According to ML-DFT (r2SCAN), monoclinic LaSc15Ta16O64 (#5) has an effective mass of holes of 6 mₑ. According to ML-DFT (r2SCAN), tetragonal Nb8Zn (#139) has a predicted band gap of 0.0 eV. According to ML-r2SCAN+rVV10, an In(101) contact to 1L α-In2Se3 (octahedral In down) has a rigid work of separation of 0.5 J/m². At the ML-r2SCAN with HSE06 band edges level, VP4 on 4H-SiC(000-1) (remark: this method failed a lab check) shows an n-type barrier height of 1.2 eV. At the ML-r2SCAN+rVV10 level, glassy Sn–Lu–Ge–S (32 at.% Sn, 16 at.% Lu, 40 at.% Ge and 12 at.% S) (remark: a learned potential made the glass) shows a Young's modulus of 61 GPa. At the ML-DFT (r2SCAN) level, glassy Ta–Te–Se (52 at.% Ta, 4 at.% Te and 44 at.% Se) (remark: a learned potential made the glass) shows a static relative permittivity εr of 18. At the ML-DFT (r2SCAN) level, CaLa3Cu4O10 (Pm) shows a predicted band gap of 0.0 eV. According to ML-DFT (r2SCAN), orthorhombic Y2Sc3Cr5Se9S6 (#38) has a shear modulus μ of 40 GPa. At the ML-hybrid DFT (HSE06) level, the (01-18) facet of rhombohedral Lu4TiSn3O14 (#166) (from the bulk band edges) shows a valence band maximum below the vacuum level of 7.0 eV. According to ML-DFT (r2SCAN), a Zr3Au contact on Si(001) has an interface energy of -0.5 J/m². According to ML-DFT (r2SCAN), SiO2/HfO2 (amorphous, oxide dipole layer with Ac/Rb = 75/25) (remark: a learned potential made the glass; this method failed a lab check; the HfO2 is largely crystalline) has a gate threshold voltage shift of -0.96 V. According to ML-r2SCAN+rVV10, monoclinic ordered MgSe0.6S0.4 (#5) has an effective mass of holes of 1.5 mₑ. According to ML-DFT (r2SCAN), non-crystalline Fe–Si–P (69 at.% Fe, 19 at.% Si and 12 at.% P) (remark: a learned potential made the glass) has a mass density of 6.7 g cm⁻³. According to ML-DFT (PBEsol), hexagonal MoRe4C3 (#187) has an E_form of -0.1 eV/atom. According to ML-DFT (r2SCAN), the (10-12) surface of Ce2ScN3 (P-3m1) has an energy of nitrogen adsorption with the regularized-restored SCAN (r²SCAN) functional of -0.4 eV. At the ML-HSE06 with spin-orbit coupling where it matters, over all directions level, hexagonal CsSc3Zr2N6 (#194) shows a me* of 0.5 mₑ. At the ML-DFT (r2SCAN) level, tetragonal SnCu2 (#139) shows a shear modulus μ of 31 GPa. At the ML-DFT (r2SCAN) level, glassy Si-Ta-Al-O-N (cation ratio Si:Ta:Al = 74:21:5, N/(N+O) = 0.32) (remark: a learned potential made the glass) shows a predicted band gap including tail states of 2.5 eV. According to ML-r2SCAN+rVV10, the (100) surface of Cu2Ni3S4 (P21/c) has a γ_surf of 0.7 J/m². At the ML-DFT (r2SCAN) level, the (010) surface of Ni7Pd2 (Immm) shows a γ_surf of 2.0 J/m². At the ML model of an optimally tuned hybrid with spin-orbit coupling level, rhombohedral SrMgAlInTe5 (#146) shows a predicted band gap of 2.1 eV. According to ML-r2SCANh, Ba2SiO4 (I4/mmm) has a static relative permittivity of 19. According to ML-DFT (r2SCAN), tetragonal ordered K0.5Rb1.5CaH3F (#139) (remark: without LO-TO splitting) has a highest phonon wavenumber at q = 0 (without LO–TO splitting) of 1071 cm⁻¹. According to an ML model of a dielectric-dependent hybrid+SOC, the junction between Ca0.5Ba0.5HfO3 and KNb0.25Ta0.75O3, coherently strained to (001)-oriented BiScO3 (remark: this method failed a lab check) has a barrier height for electrons going from the first layer to the second layer of -2.3 eV. At the ML-r2SCAN+rVV10 level, a film of Th(100) on AgAuF4(100) (remark: this method failed a lab check) shows an ideal work of separation of 6.2 J/m². According to ML-DFT (r2SCAN), a dilute Sn solute in bcc elemental chromium has a dissolution energy from the elemental solute of 1.1 eV. According to ML-DFT (r2SCAN), a neutral vacant O site (Va_O) in tetragonal LiYV2O6 (#81) (O-rich regime) has an E_f of 4.4 eV. According to ML-hybrid DFT (HSE06), glassy LaSiAlTiOx (La:Si:Al:Ti = 45:31:18:6) (remark: a learned potential made the glass) has a predicted band gap including tail states of 5.2 eV. At the ML-r2SCAN with HSE06's shift level, amorphous Te74Si26 oxide (remark: a learned potential made the glass; this method failed a lab check) shows a predicted Tauc gap energy ET of 3.7 eV. According to ML-HSE06+D3, strontium vanadate chlorapatite (Sr5V3O12Cl) has a predicted band gap of 5.6 eV. According to ML-DFT (r2SCAN), a neutral O vacancy in KTa2MnO3 (P-3m1) (O-rich) has an E_f of 5.6 eV. According to an ML model of the study of a defect (r2SCAN, against HSE06's band edges), an interstitial H atom (H_i) in tetragonal strontium tungsten oxide (#88) (remark: further charges may be stable) has a defect formation enthalpy at mid-gap EF under the growth conditions most favourable to the defect of 1.2 eV.